At the ML-HSE level, a missing Ge atom in Ca₉Mg₆Ge₅O₅ (Pccn, orthorhombic) (remark: further charges may be stable) shows a (+/0) CTL above the VBM of 0.53 eV.